cubic lanthanum(110) deposited on gallium antimonide (110) by ML-r²SCAN+rVV10 (remark: this method failed a lab check) -> W$_{sep}$ 2.10 J m⁻²
Cs3SrPb2F9 in P-3m1, (0001) surface by ML-r²SCAN -> surface energy 0.21 J m⁻²
calcium(111) deposited on barium hexafluorostannate (01$\bar{1}$2) by ML-r²SCAN+rVV10 (remark: this method failed a lab check) -> W$_{sep}$ 4.24 J m⁻²
CaP$_2$SrZn in Cmc2$_1$, point defect Al$_\text{Zn}$ by ML-r²SCAN with HSE06 band edges (remark: further charges may be stable) -> (+/0) thermodynamic transition level above the valence band edge 1.05 eV
indium antimonide (110) deposited on NbRuSb(100) by ML-r²SCAN+rVV10 (remark: this method failed a lab check) -> W$_{sep}$ 1.87 J m⁻²
oxygen (O) in P3$_1$21, (10$\bar{1}$0) face by ML-r²SCAN+D4 -> E$_{vac}$ − E$_{VBM}$ 6.76 eV
bcc titanium, dilute Al dopant by ML-r²SCAN -> solution energy relative to the elemental solute -1.02 eV
Ba$_3$F$_3$S in R$\bar{3}$ by ML-r²SCAN+rVV10 -> predicted VBM–CBM gap 0.31 eV
Ca$_4$Ga$_2$Sc$_3$ in C2/m by ML-r²SCAN -> unscreened plasma frequency 1.71 eV
non-crystalline PSO (atomic ratio P:S:O = 12:20:68) by ML-r²SCAN (remark: a learned potential made the glass) -> total dielectric constant (electronic + ionic) 5.75
(10$\bar{1}$) CeCs$_3$S$_6$Sc$_2$ surface in C2/m, from the bulk band edges by ML-HSE -> E$_{vac}$ − E$_{VBM}$ 3.63 eV
amorphous Sn63Ge19In10Pb8 oxide by ML-r²SCAN+rVV10 (remark: a learned potential made the glass) -> Young's modulus E 101 GPa
SrBeSbH in P3m1 by ML-HSE06+D3 -> E$_{form}$ -0.69 eV per atom
Ag$_3$MoO$_6$Sr$_2$ in C2/m, T = 300 K by ML-r²SCAN -> monoisotopic lattice thermal conductivity 3.16 W/m·K
BaSr3Zn2P6 in P-1 by ML-r²SCAN -> hole mass 0.63 m_e
amorphous Al0.5Ta0.5O1.71N0.19 on GaN by ML-r²SCAN with hybrid band edges (remark: a learned potential made the glass; this method failed a lab check) -> ΔE$_c$ (Al$_{0.5}$Ta$_{0.5}$O$_{1.71}$N$_{0.19}$ relative to GaN) 1.58 eV
A15 molybdenum, dilute Cu dopant by ML-r²SCAN -> solution energy relative to the elemental solute 0.75 eV
(001) AgC$_6$F$_9$Sn surface in I4/mmm, from the bulk band edges by ML-r²SCAN+rVV10 -> E$_{vac}$ − E$_{VBM}$ 6.45 eV
La$_2$Pt$_6$Si in P$\bar{3}$m1, pair of La_Si and Si_La antisite defects, charge: 0 by ML-r²SCAN -> total energy change on exchanging the positions of two nearby atoms 3.22 eV
Y2Fe5C4 in Fmmm by ML-r²SCAN -> unscreened plasma frequency 2.63 eV
interface between palladium(001) and bismuth oxide (010) by ML-r²SCAN+rVV10 with HSE06 band edges -> electron Schottky barrier 1.64 eV
O$_{10}$Sc$_2$Se$_3$ in P2$_1$/c, point defect F$_\text{O}$ by ML-r²SCAN with HSE06 band edges (remark: further charges may be stable) -> (+/0) thermodynamic transition level above the valence band edge 2.65 eV
Ni(111) on Ga-ended Ti2GaC(0001) (211 MAX structure) by ML-r²SCAN+rVV10 (remark: this method failed a lab check) -> W$_{sep}$ 3.97 J m⁻²
Ba$_8$Ca$_4$O$_3$Se$_9$ in C2/c, point defect Ba$_\text{i}$ by ML-r²SCAN with HSE06 band edges (remark: further charges may be stable) -> (+/0) thermodynamic transition level above the valence band edge 3.00 eV
stannite Ag$_2$CdS$_4$Sn, point defect Ag$_\text{Cd}$, Δμ at the growth limit of lowest defect ΔH$_f$ by ML-r²SCAN+rVV10 with HSE06 band edges (remark: further charges may be stable) -> formation energy (E$_F$ = E$_g$/2) 0.33 eV
(601) AlPt$_5$Zr surface in C2/m by ML-GGA-PBEsol -> work function 5.08 eV
(01$\bar{1}$) LaMg$_{11}$Pd$_2$Pt$_2$Zn$_5$ surface in P1 by ML-r²SCAN -> surface energy 1.00 J m⁻²
(0001) O$_4$Ta$_3$ surface in P6$_3$/m by ML-r²SCAN -> work function 4.09 eV
Sb$_2$Se$_9$VZn$_2$ in I4cm by ML-r²SCAN+U -> electron effective mass 2.27 m_e
Ba$_2$GeS$_3$Se$_5$ in Pnma by ML-r²SCAN+rVV10 -> K$_0$ 30.1 GPa
non-crystalline Al$_{13.9}$Ta$_{11.5}$La$_{5.9}$Si$_{3.5}$O$_{65.3}$ by ML-r²SCAN (remark: a learned potential made the glass) -> predicted band gap including tail states 4.00 eV
crystalline Ru$_3$Zr/hafnium oxide stack by ML-r²SCAN (remark: a learned potential made the glass) -> unrelaxed W$_{sep}$ 3.27 J m⁻²